Estimated by a model fitted to DFT

* P-3m1 Mg3Sb2(0001) on P-3m1 MgI2(01-11): ML-r²SCAN+rVV10 work of separation 0.44 J/m2
* tetragonal In(001) grown on cubic PdCu3(111): ML-r²SCAN+rVV10 work of separation 2.29 J/m2
* cubic ScSb(100) grown on cubic Pb(111): ML-r²SCAN+rVV10 work of separation 0.81 J/m2
* quartz-structured SiO2(0001) covered by Ti(0001): ML-r²SCAN+rVV10 (remark: this method failed a lab check: a work of adhesion's change between two substrates) work of separation 0.44 J/m2
* cubic Pd(100) grown on tetragonal FePt(101): ML-r²SCAN+rVV10 work of separation 3.78 J/m2
* cubic YZn(100) grown on cubic Mo(110): ML-r²SCAN+rVV10 work of separation 3.74 J/m2
* tetragonal LuVO4(110) grown on orthorhombic AlGaN2(110) [wurtzite (10-10)]: ML-r²SCAN+rVV10 work of separation 1.64 J/m2
* tetragonal V3S(101) grown on orthorhombic ScGe(001): ML-r²SCAN+rVV10 work of separation 2.83 J/m2
* cubic LaNi2(111) grown on cubic YbIn(100): ML-r²SCAN+rVV10 work of separation 2.36 J/m2
* hexagonal ZrTe(10-11) grown on hexagonal CdSe(11-20): ML-r²SCAN+rVV10 (remark: this method failed a lab check: work of separation) work of separation 1.43 J/m2
* rhombohedral NiS(10-11) grown on cubic HfN(100): ML-r²SCAN+rVV10 work of separation 2.31 J/m2
* I4/m Ti5Se4(110) on Pnnm RuSb2(101): ML-r²SCAN+rVV10 (remark: this method failed a lab check: work of separation) work of separation 1.42 J/m2
* cubic Au(100) grown on cubic ScAl3(111): ML-r²SCAN+rVV10 work of separation 3.12 J/m2
* orthorhombic SrRuO3(010) grown on tetragonal HfSiS(001): ML-r²SCAN+rVV10 work of separation 0.74 J/m2
* hexagonal ZrNi3(0001) grown on tetragonal NbBO4(110): ML-r²SCAN+rVV10 (remark: this method failed a lab check: work of separation) work of separation 2.33 J/m2
* I41md NbP(103) on P6222 NbGe2(10-10): ML-r²SCAN+rVV10 work of separation 2.55 J/m2
* orthorhombic Co2Si(100) grown on monoclinic Ag2ZnSiO4(010): ML-r²SCAN+rVV10 (remark: this method failed a lab check: work of separation) work of separation 2.22 J/m2
* Ti-terminated Ti2AlN(0001) covered by Au(001): ML-r²SCAN+rVV10 (remark: this method has passed no lab check, and failed one on pairs that react) work of separation 4.43 J/m2
* cubic Au(110) grown on monoclinic BiVO4(010): ML-r²SCAN+rVV10 (remark: this method failed a lab check: work of separation) work of separation 0.71 J/m2
* cubic ScPd3(100) grown on tetragonal AlGaAs2(100) [zincblende (110)]: ML-r²SCAN+rVV10 (remark: this method failed a lab check: work of separation) work of separation 2.28 J/m2
* cubic Ta(110) grown on cubic Cr(100): ML-r²SCAN+rVV10 work of separation 3.55 J/m2
* tetragonal Ag2ZnSnS4(001) grown on tetragonal ZnAl2Se4(100): ML-r²SCAN+rVV10 work of separation 0.37 J/m2
* hexagonal LaGa2(0001) grown on cubic SrSe(100): ML-r²SCAN+rVV10 (remark: this method failed a lab check: work of separation) work of separation 0.76 J/m2
* cubic Si(100) grown on cubic CoCr2O4(100): ML-r²SCAN+rVV10 work of separation 3.12 J/m2